CaMn<sub>2</sub>Co<sub>5</sub> in P6<sub>3</sub>/mmc, No. 194 was studied in ML-r²SCAN, where its plasma frequency equals 3.75 eV.